ML estimates (not simulated directly):

With ML-r2SCAN, we obtain for Al6Rh5 (space group No. 71) a 11 component of the elastic stiffness tensor in Voigt notation of 320 GPa.